These calculated values have been blurred a little, so none is exact

approximate HSE06 run on monoclinic HfO2 (P21/c), complex of Sn substituting for Hf and Al occupying one Hf site at nearest-neighbour separation finished: energy released by the reaction Al_Hf(-1) + Sn_Hf(0) → Al_Hf–Sn_Hf(-1) = -0.03 eV
approximate HSE06 run on alpha-Al2O3 (R-3c), first-neighbour pair formed by Hf at a site normally held by Al and La on the Al sublattice finished: E_B (neutral) = 0.44 eV
approximate HSE06 run on wurtzite GaN (P63mc), Sc on Ga's site next to Zn on Ga's site finished: depth of the 0/-1 level below the CBM = 2.72 eV
approximate HSE06 run on rutile TiO2, gallium atom occupying a titanium site paired with gallium replacing a titanium atom (remark: sensitive to the host's soft mode; Ga_Ti–Ga_Ti can rearrange into a lower defect) finished: complex binding energy for total charge 0 = 0.53 eV
approximate HSE06 run on 4H-SiC, 1NN complex of O occupying one C site with a single C atom replacing Si finished: energy of the +1/0 transition above the valence band top = 2.57 eV
approximate HSE06 run on β-Ga2O3, single Li atom replacing Ga directly beside the Zr_Ga substitutional defect finished: binding energy (positive if they attract) (Li_Ga(+1) + Zr_Ga(+1) → Li_Ga–Zr_Ga(+2)) = -0.1 eV
approximate HSE06 run on Hf0.5Zr0.5O2 in hafnia's polar orthorhombic form, with Hf and Zr in alternate (001) planes, Pd interstitial in charge state +2 finished: diffusion barrier (along [1 0 0]) = 1.95 eV
approximate HSE06 run on MgO, Pt(i)^0, rock-salt finished: activation energy for migration (in all three dimensions) = 1.14 eV
approximate HSE06 run on monoclinic ZrO2, Ca_Zr-Ti_Zr pair (remark: the host may rearrange around Ca_Zr–Ti_Zr(0)) finished: ε(0/-2) referenced to the valence band edge = 1.93 eV
approximate HSE06 run on hafnon, HfSiO4, N at a site normally held by O and N on the O sublattice side by side finished: binding energy (positive if they attract) (between neutral defects) = 1.62 eV